Ni₃Ti/a-SiO₂ stack / ML-DFT (r2SCAN) (remark: a learned potential made the glass) / work of separation with slabs frozen at the interface geometry: 1.2 J m-2
Co2 Mg1 O4 (No. 10) / ML-r2SCAN, quasi-harmonic to first order / average linear CTE at room temperature (r2SCAN): 8 10⁻⁶/K
Cu2 Ge2 Pr1 Sr1 (No. 164) / ML-DFT (r2SCAN) (remark: 4f levels left out) / predicted band gap: 0.0 eV
HfGa₂ on Si(111), with interfacial Ba / ML-DFT (r2SCAN) / specific interfacial energy: 0.8 J m-2
Na3 Nb1 O4 (No. 13) / ML-DFT (r2SCAN) / isotope-pure κph at room temperature, averaged over directions (BTE, r2SCAN): 2.8 W m⁻¹ K⁻¹
amorphous Si50Al50 oxynitride with 6% N / ML-r2SCAN+rVV10 (remark: a learned potential made the glass) / energy of formation from the elements: -2.9 eV/atom
ordered Ca₀.₂₅Sr₀.₇₅BeSi (No. 164) / ML-DFT (r2SCAN) / predicted band gap: 0.0 eV
Cr1 K1 S4 Zr1 (No. 10) / ML-r2SCAN+rVV10 / me*: 0.9 m_0